Properties predicted by machine learning for possibly hypothetical materials (not simulated directly):

With ML-r2SCAN meta-GGA, we obtain for SrZnSi3O8 [P21212] (at 300 K) a lattice thermal conductivity along [001] of 1.3 W/(m·K).